Properties predicted by machine learning for possibly hypothetical materials

## Li3Gd3SnB12Cl24 (R3, rhombohedral)
ML-HSE results
estimated electronic band gap: 3.39 eV

## Sr3VN3 (Cmcm, orthorhombic)
ML-HSE results
estimated electronic band gap: 1.76 eV

## Hg15Be16InAsTe31 (Cm, monoclinic)
ML-HSEsol results
estimated electronic band gap: 1.39 eV

## CoCuBr2Cl6 (P321, trigonal)
ML-HSE results
estimated electronic band gap: 0.66 eV

## Cu4Se4IF (Pc, monoclinic)
ML-HSE results
estimated electronic band gap: 0.06 eV

## NaF (I4/m, tetragonal)
ML-HSEsol results
estimated electronic band gap: 8.50 eV

## La12Nb3MoO27As (P1, triclinic)
ML-HSE results
estimated electronic band gap: 2.66 eV

## LiMg2AlS4 (I-42m, tetragonal)
ML-HSE results
estimated electronic band gap: 4.65 eV

## EuZnSnS4 (Ama2, orthorhombic)
ML-HSE results
estimated electronic band gap: 1.57 eV

## Li4CdHgGe2Te8 (I-42d, tetragonal)
ML-HSE results
estimated electronic band gap: 1.68 eV

## Ra2TiIrO6 (Fm-3m, cubic)
ML-HSE results
estimated electronic band gap: 0.06 eV

## In2VTe2 (P-3m1)
ML-HSE06+D3 results
estimated electronic band gap: 0.00 eV

## CaAlPO (Pmc21)
ML-GW (G₀W₀@r2SCAN) results
estimated electronic band gap: 3.51 eV

## Cs2LiTlSn2F14 (P3121)
ML-HSE results
estimated electronic band gap: 5.70 eV

## NaAgPuCl6 (P-4, tetragonal)
ML-HSE results
estimated electronic band gap: 1.71 eV

## Cs2BeVS4 (Fddd, orthorhombic)
ML-HSE results
estimated electronic band gap: 2.11 eV

## FeIn2Se3S (R3m)
ML-HSE results
estimated electronic band gap: 1.19 eV

## Hf2Ti2FeC3 (Pmma)
ML-HSE results
estimated electronic band gap: 0.00 eV

## Ag16Hg8Sn7WSe8Sb24 (Cm)
ML-HSE results
estimated electronic band gap: 0.00 eV

## Sn8Ge4Sb3As6Se3 (P4/mbm, tetragonal)
ML-GW (G₀W₀@HSE06) results
estimated electronic band gap: 0.28 eV

## Ba2Cu3F10 (C2/m, monoclinic)
ML-HSE results
estimated electronic band gap: 4.32 eV

## Pa2O2(Te2O5)(TeO3)2 (Pc, monoclinic)
ML-HSE results
estimated electronic band gap: 3.97 eV

## LaAlAg2Te2Se2 (Pmc21, orthorhombic)
ML-DD-r2SCANH with spin-orbit coupling results
estimated electronic band gap: 1.76 eV

## Sn2GeO6 (P42/mnm, tetragonal)
ML-HSE results
estimated electronic band gap: 2.96 eV